These calculated values have been blurred a little, so none is exact

Crystal & Space group & Case & Method & Remark & Binding energy (positive if they attract) (Sr_Hf(-2) + Ta_Hf(-5) → Sr_Hf–Ta_Hf(-7)) [eV] \\
\hline
HfO2 & Pca21 & Sr on Hf's site next to Ta on Hf's site & approximate HSE06 hybrid DFT & Sr_Hf–Ta_Hf(-7) may not be converged; some electrons of Sr_Hf–Ta_Hf(-7) may be the host's own; some electrons of Ta_Hf(-5) may be the host's own; Ta_Hf(-5) may not be converged & -1.6 \\